# Estimates from a network trained on simulations for possibly hypothetical materials (not first-principles results)

Calculations on Fm-3m YN(100) on Fd-3m Si(110), fit 3 with ML-r²SCAN+rVV10 with HSE06 band edges yield a band offset VBM(YN) − VBM(Si) of -0.63 eV.

Calculations on a (10-11)-oriented Ca2Cu3Rh surface (R-3m) with ML-r²SCAN yield an E_ads of OH (r2SCAN) of -1.80 eV.

Calculations on Cs2F (P-3m1) with ML-GGA-PBEsol yield a ρ(300 K) of 19.7 μΩ cm.

With an ML model of a dielectric-dependent hybrid with spin–orbit coupling, we obtain for the interface of NaSbO3 with LaScxIn1−xO3 (x = 0.5) on Ba0.5Sr0.5Hf0.75Ti0.25O3(001) (remark: this method failed a lab check) a band offset VBM(NaSbO3) − VBM(LaSc0.5In0.5O3) of -0.43 eV.

With ML-r²SCAN+rVV10, we obtain for V(110) deposited on B-ended CuAl2-type Ta2B(001) (remark: this method failed a lab check) an interfacial cleavage energy of 5.65 J/m².

Calculations on the CaSi2/AlGaAs2(001) interface with ML-r²SCAN with HSE06 band edges (remark: this method failed a lab check) yield a Schottky barrier Φ_n of 0.72 eV.

With ML-r²SCAN, we obtain for CaCd2O3 (C2/m) a predicted VBM–CBM gap of 1.51 eV.

With ML-HSE, we obtain for Na5NiO2Te (P4/mmm) a predicted VBM–CBM gap of 2.61 eV.

With ML-r²SCAN with HSE06 band edges, we obtain for the Li_{i} defect in GeO2 (Fm-3m) (in the growth that favours it most) (remark: further charges may be stable) a formation energy for E_F in the middle of the band gap of 0.67 eV.

With ML-HSE, we obtain for the Cl_{O} defect in AsLa3O3 (C2/m) (remark: further charges may be stable) a (0/1+) level relative to the valence band maximum of 1.01 eV.

Calculations on InAs0.625P0.375/Al0.6875Ga0.3125Sb on In0.75Al0.25As(001) with ML-HSE06 with spin–orbit coupling (remark: this method failed a lab check) yield a band offset CBM(Al0.6875Ga0.3125Sb) − CBM(InAs0.625P0.375) of 1.04 eV.

With ML-r²SCAN, we obtain for Au4Cu3LiO8Y8 (P21/m) a bulk elastic modulus of 102 GPa.

Calculations on amorphous Sb24Hf18Te34Se24 with ML-r²SCAN with HSE06's shift (remark: a learned potential made the glass; this method failed a lab check) yield a predicted Tauc optical gap of 1.12 eV.

With ML-r²SCAN+rVV10, we obtain for the CoSi2(111)/monolayer SnS2 junction an unrelaxed W_sep of 0.90 J/m².

With ML-r²SCAN, we obtain for Cd2CuS4Zn (I-42m) a bulk elastic modulus of 69 GPa.

With ML-HSE, we obtain for MoReS6Sr (P21/c) a formation enthalpy of -0.99 eV per atom.

Calculations on KGaTi3O8 (P2/m) with ML-r²SCAN yield a shear modulus of 50 GPa.

With ML-r²SCAN+rVV10 with HSE06 band edges, we obtain for the Td-MoTe2/monolayer GaSe junction (remark: this method failed a lab check) a Schottky barrier Φ_n of 1.35 eV.

Calculations on amorphous Fe52P27Hf13B8 with ML-r²SCAN (remark: a learned potential made the glass) yield an E_form of -0.31 eV per atom.

Calculations on CrO6Sn3 (C2/c) with ML-r²SCAN yield an ε(0) of 15.3.

Calculations on the AuAl2(111)/monolayer α-In2Se3 (tetrahedral In down) junction with ML-r²SCAN+rVV10 with HSE06 band edges (remark: this method failed a lab check) yield a Schottky barrier Φ_n of 0.15 eV.

Calculations on TiAl(101) on Nb2O5(110) (B-type pentoxide structure) with ML-r²SCAN+rVV10 with HSE06 band edges yield a Schottky barrier Φ_n of 0.30 eV.

With ML-r²SCAN, we obtain for SiO2 covered by Cr3Cu (remark: a learned potential made the glass) a rigid work of separation of 0.87 J/m².

Calculations on LaSbF8 (P4122) with ML-HSE yield a predicted VBM–CBM gap of 6.88 eV.